compound  symmetry  functional  bulk modulus [GPa]
Cr3Cd2O12  P2_1/c  ML-r2SCAN+U  28.4
SrMoSiN4  P1  ML-DFT (r2SCAN)  92
AgLi5N4  P4/m  ML-DFT (r2SCAN)  70
ScAuTe3  P2_1/m  ML-r2SCAN+rVV10  32.4
Ba3Au2In  P4/mmm  ML-DFT (r2SCAN)  31.1
Ga3CuO6  P-1  ML-DFT (r2SCAN)  176
NbCrBiO6  Cmm2  ML-r2SCAN+U  185
Y4As2PS  P2/m  ML-r2SCAN+D3  88
Pd8Sc7SrTe16  C2/m  ML-DFT (r2SCAN)  60
Ga7Y2N9  R-3m  ML-r2SCAN+rVV10  182
Sn2La6N  P4_2/mnm  ML-DFT (r2SCAN)  51.6
Fe3V2Nb3Si6P  P-3m1  ML-DFT (r2SCAN)  195